Estimated by a model fitted to DFT

Compound, Space group, System, Theory, Remark, Result
alpha-quartz SiO2, P3221, Ge on the Si sublattice next to a single Li atom replacing Si, ML-predicted HSE06, shallow levels aren't counted, -1/-2 ionization level above the VBM 3.71 eV
Si2N2O, Cmc21, "C on N moving with a neighbouring V_N carrying total charge 0, orthorhombic", surrogate r2SCAN, -, activation energy for migration 4.58 eV
beta-Ga2O3, C2/m, one Cl atom in place of a host O atom immediately neighbouring one Li atom in place of a host Ga atom, surrogate HSE06, -, binding energy (positive if they attract) (Cl_O(+1) + Li_Ga(-2) → Cl_O–Li_Ga(-1)) 1.67 eV
zinc-blende GaAs, F-43m, nearest-neighbor pair of a Si_Ga substitution and lutetium at a gallium site, estimated HSE06, -, binding energy of the +1 complex 0.06 eV
In2O3, Ia-3, "Ru on interstitial sites carrying total charge +3, bixbyite", ML-predicted HSE06, -, migration energy 1.71 eV
anatase TiO2, -, P at a site normally held by Ti paired with In substituting for Ti at nearest-neighbour distance, surrogate HSE06, shallow levels aren't counted, transition level above valence band (+2/+1) 0.7 eV
wurtzite GaN, -, W at a Ga site beside Sn at a Ga site, surrogate HSE06, -, binding energy of the +4 complex -1.44 eV
bulk 2H-MoS2, -, P in place of one S atom beside a Ge atom occupying a Mo site, ML-predicted HSE06, -, energy released by the reaction Ge_Mo(-1) + P_S(-1) → Ge_Mo–P_S(-2) -0.19 eV
rock-salt MgO, -, single Sr atom replacing Mg directly beside the H_i defect, ML-estimated HSE06, -, charge-conserving binding energy for Sr_Mg(0) + H_i(-1) → Sr_Mg–H_i(-1) 0.33 eV
4H-SiC, -, Cl substituting for Si immediately neighbouring a single K interstitial, ML-estimated HSE06, shallow levels aren't counted, transition level for +1/0 relative to the VBM 1.92 eV
c-Si, -, Ag_Si substitution next to a Sn_Si substitution, ML-predicted HSE06, -, fixed-charge binding energy for Ag_Si(0) + Sn_Si(0) → Ag_Si–Sn_Si(0) 0.29 eV
Cu2O, Pn-3m, substitutional C on the O sublattice paired with a C interstitial, ML-HSE06, shallow levels aren't counted, transition level above valence band (+1/0) 0.55 eV
HfO2, Pca21, extra Co atom between lattice sites immediately neighbouring the B_Hf substitutional defect, ML-predicted HSE06, shallow levels aren't counted, -1/-2 ionization level above the VBM 4.97 eV
alpha-Al2O3, R-3c, Al monovacancy next to Cd substituting for Al, estimated HSE06, -, equilibrium binding energy at mid-gap -0.94 eV
2H-WS2, -, 1NN complex of a vacancy left by a missing S atom with one P atom in place of a host S atom, ML-HSE06, -, fixed-charge binding energy for P_S(-1) + v_S(-1) → P_S–v_S(-2) -0.12 eV
fluorite CeO2, -, C on O's site next to Ga on Ce's site, ML-estimated HSE06, -, binding energy of the complex formed via C_O(-1) + Ga_Ce(-1) → C_O–Ga_Ce(-2) 1.13 eV
hexagonal La2O3, P-3m1, substitutional C on the La site as a nearest neighbour of Mg at a site normally held by La, ML-predicted HSE06, -, binding energy (positive if they attract) (C_La(+3) + Mg_La(+1) → C_La–Mg_La(+4)) 0.72 eV
wurtzite ZnO, -, interstitial Nb atoms in the +2 charge state, ML-estimated r2SCAN, -, migration barrier 1.02 eV
β-Si3N4, -, nearest-neighbor pair of a lithium interstitial and a carbon atom occupying a silicon site, estimated HSE06, -, binding energy of the neutral pair 2.87 eV
rutile SnO2, -, C_Sn-Zn_Sn pair, ML-predicted HSE06, shallow levels aren't counted, ε(-1/-2) − E_V 1.69 eV
2H-AlN, -, nearest-neighbour pair of a single Cl atom replacing N and As occupying one Al site, surrogate HSE06, -, binding energy (positive if they attract) (As_Al(0) + Cl_N(+2) → As_Al–Cl_N(+2)) 0.93 eV
rhombohedral LaAlO3, -, +3 state of the interstitial Cr atom, ML-predicted r2SCAN, -, migration barrier 2.14 eV
α-quartz GeO2, P3121, single W atom replacing Ge with the Ti-on-Ge substitution as its nearest neighbour, surrogate HSE06, -, reaction energy gain for Ti_Ge(0) + W_Ge(+1) → Ti_Ge–W_Ge(+1) 0.22 eV
bixbyite Y2O3, -, 1NN complex of the Cd_Y substitutional defect with substitutional La on the Y site, surrogate HSE06, -, binding energy (positive if they attract) (Cd_Y(-1) + La_Y(0) → Cd_Y–La_Y(-1)) 0.19 eV
germanium, -, In_Ge-Te_Ge complex, estimated HSE06, -, complex binding energy with E_F at the valence band's top 0.89 eV
2H-WSe2, P63/mmc, complex of substitutional Al on the W sublattice and a Si atom occupying a W site, estimated HSE06, -, binding energy of the complex formed via Al_W(-1) + Si_W(-1) → Al_W–Si_W(-2) 0.11 eV
HfZrO4, Pc, "one Mg atom in place of a host Hf atom adjacent to one Cd atom in place of a host Zr atom, an ordered alloy", ML-predicted HSE06, shallow levels aren't counted, E(-1/-2) − E_VBM 1.33 eV
TiC, Fm-3m, "Pd hopping via vacancies, rock-salt, on Ti's site, paired with a vacancy of Ti", ML-predicted r2SCAN, -, migration barrier 4.73 eV
bixbyite Sc2O3, -, nearest-neighbor pair of In in place of one Sc atom and F replacing an O atom, ML-estimated HSE06, shallow levels aren't counted, energy of the +1/-1 transition above the valence band top 4.8 eV
cubic CaF2, -, Mg-on-Ca substitution directly beside Y substituting for Ca, surrogate HSE06, -, binding energy (attraction positive) for Mg_Ca(0) + Y_Ca(+1) → Mg_Ca–Y_Ca(+1) 0.16 eV
ZnS, -, "0 state of mobile interstitial Re, zinc-blende", ML-estimated HSE06, -, kinetic barrier to long-range diffusion 1.09 eV
silver (Ag), Fm3̄m, "vacancy-mediated vanadium diffusion on the Ag sublattice, fcc", ML-predicted DFT (r2SCAN), -, migration barrier 0.61 eV